Compound	Space group	System	Theory	Result
V5Sc3	I4/mcm	-	ML-r2SCAN meta-GGA	mean linear thermal expansion at 300 K 10.2 ppm/K
K2PtCl6(100) [Fm-3m]/Sb2S3(100) [Pnma]	-	-	ML-r2SCAN+rVV10 with HSE06 band edges	valence offset (film less substrate) -1.18 eV
HfSe2(0001) [P-3m1]/Ca2Si(001) [Pnma]	-	-	ML-r2SCAN+rVV10 with HSE06 band edges	valence offset (film less substrate) -0.73 eV
Cu2SrSe2	Pnma	-	ML-r2SCAN meta-GGA	bulk modulus 66 GPa
Hf4Lu2BaS12	Cmcm	-	ML-r2SCAN+rVV10	electron effective mass 0.77 m_e
Fe5WAs3	Amm2	(0 1 0)-oriented surface	ML-r2SCAN meta-GGA	surface energy 0.78 J/m2
Al4IrSr	Pmma	(0 0 1)-oriented surface	ML-r2SCAN meta-GGA	adsorption energy of F by r2SCAN -2.69 eV
InAlO3	C2	O migration by the vacancy mechanism, charge: -2, path: the easiest	ML-HSE06 on a learned potential's paths	migration barrier 1.12 eV